Surrogate-model predictions for real and hypothetical materials (not calculations):

1. C5Nb7SiTa3Zn (P4/mcc): ML-r²SCAN solar-weighted absorptance of an optically thick sample 42.1 %
2. scandium sesquiselenide (P21/m), neutral vacant Se site, Se-rich: ML-r²SCAN change in total magnetic moment 0.01 Bohr magnetons